Surrogate-model predictions

film of hexagonal Nb3Se4(10-10) on orthorhombic SrGd2O4(001) by ML-predicted r²SCAN+rVV10 (remark: this method failed a lab check: work of separation) → ideal work of separation 1.58 J m⁻²
Immm RbO(011) on R-3m SnSb2Te4(0001) by ML-predicted r²SCAN+rVV10 → ideal work of separation 0.33 J m⁻²
P63mc CdS(11-20) on Fm-3m Na2S(110) by ML-predicted r²SCAN+rVV10 → ideal work of separation 0.52 J m⁻²
film of D019 Ti3Al(10-10) on CsCl-type HoMg(100) by ML-predicted r²SCAN+rVV10 → ideal work of separation 2.68 J m⁻²
film of cubic LaRu2(111) on cubic Li2Te(111) by ML-predicted r²SCAN+rVV10 (remark: this method failed a lab check: work of separation) → ideal work of separation 1.2 J m⁻²
film of cubic RuS2(100) on normal spinel MgIn2S4(100) by ML-predicted r²SCAN+rVV10 → ideal work of separation 0.62 J m⁻²
film of tetragonal Hf3Ge2(100) on scheelite-type CaZnF4(001) by ML-predicted r²SCAN+rVV10 (remark: this method failed a lab check: work of separation) → ideal work of separation 1.91 J m⁻²
film of MAX-phase Ti2GaN(0001) on trigonal CaI2(0001) by ML-predicted r²SCAN+rVV10 (remark: this method failed a lab check: work of separation) → ideal work of separation 0.33 J m⁻²
film of α-Ti3SiC2(0001) on tetragonal La2O2Te(103) by ML-predicted r²SCAN+rVV10 (remark: this method failed a lab check: work of separation) → ideal work of separation 2.02 J m⁻²
film of tetragonal Zr2Si(211) on tetragonal Sn(110) by ML-predicted r²SCAN+rVV10 → ideal work of separation 2.3 J m⁻²
film of γ-Ni(111) on orthorhombic Nb5B6(010) by ML-predicted r²SCAN+rVV10 → ideal work of separation 4.69 J m⁻²
film of tetragonal Nb3B2(100) on hexagonal AuSn(10-10) by ML-predicted r²SCAN+rVV10 → ideal work of separation 2.78 J m⁻²
film of hexagonal NiSb(10-11) on D03-ordered Fe3Al(100) by ML-predicted r²SCAN+rVV10 → ideal work of separation 3.51 J m⁻²
film of anti-K2NiF4-type Ca4P2O(001) on cubic HfPdSn(100) by ML-predicted r²SCAN+rVV10 → ideal work of separation 1.9 J m⁻²
Fm-3m ThO2(111) on P63/mmc InSe(0001) by ML-predicted r²SCAN+rVV10 → ideal work of separation 0.51 J m⁻²
Ag(001) on KBr(110) (rock salt structure) by ML-predicted r²SCAN+rVV10 (remark: this method failed a lab check: a work of adhesion's change between two substrates) → ideal work of separation 0.43 J m⁻²
film of hexagonal CdS(11-20) on ε-GaSe(0001) by ML-predicted r²SCAN+rVV10 → ideal work of separation 0.24 J m⁻²
film of quartz-type AlAsO4(10-12) on cubic CaO(100) by ML-predicted r²SCAN+rVV10 → ideal work of separation 1.58 J m⁻²
film of orthorhombic YGe(010) on tetragonal Ta2B(001) by ML-predicted r²SCAN+rVV10 → ideal work of separation 4.01 J m⁻²
film of cubic Ni3Ge(100) on 1T-PtTe2(0001) by ML-predicted r²SCAN+rVV10 → ideal work of separation 2.48 J m⁻²
P6/mmm ZrB2(10-11) on Fddd BaAu2P4(001) by ML-predicted r²SCAN+rVV10 (remark: this method failed a lab check: work of separation) → ideal work of separation 2.26 J m⁻²
film of B32 LiGa(100) on B2 TbZn(100) by ML-predicted r²SCAN+rVV10 → ideal work of separation 2.08 J m⁻²
film of B2 TbZn(100) on trigonal SrZn2P2(0001) by ML-predicted r²SCAN+rVV10 (remark: this method failed a lab check: work of separation) → ideal work of separation 2.17 J m⁻²
film of cubic CdS(100) on orthorhombic BaZnF4(010) by ML-predicted r²SCAN+rVV10 → ideal work of separation 0.49 J m⁻²
film of body-centered cubic Nb(110) on trigonal SrMg2N2(0001) by ML-predicted r²SCAN+rVV10 (remark: this method failed a lab check: work of separation) → ideal work of separation 1.66 J m⁻²
film of body-centered cubic W(100) on rhombohedral BaTiF6(10-10) by ML-predicted r²SCAN+rVV10 (remark: this method failed a lab check: work of separation) → ideal work of separation 1.07 J m⁻²
film of tetragonal Ba2Nb5O9(001) on hexagonal LiO(10-12) by ML-predicted r²SCAN+rVV10 (remark: this method failed a lab check: work of separation) → ideal work of separation 2.24 J m⁻²
film of α-Ti3SiC2(0001) on grossite CaAl4O7(110) by ML-predicted r²SCAN+rVV10 (remark: this method failed a lab check: work of separation) → ideal work of separation 2.4 J m⁻²
film of hexagonal WN(10-10) on orthorhombic Sc2Se3(001) by ML-predicted r²SCAN+rVV10 (remark: this method failed a lab check: work of separation) → ideal work of separation 0.61 J m⁻²
film of monoclinic NbAs2(001) on α-CaF2(110) by ML-predicted r²SCAN+rVV10 (remark: this method failed a lab check: work of separation) → ideal work of separation 0.94 J m⁻²
Pnma CaZrO3(001) on I-42d AgInS2(110) by ML-predicted r²SCAN+rVV10 → ideal work of separation 1.17 J m⁻²
C2/m NbAs2(20-1) on P63/mmc Pm(0001) by ML-predicted r²SCAN+rVV10 → ideal work of separation 2.91 J m⁻²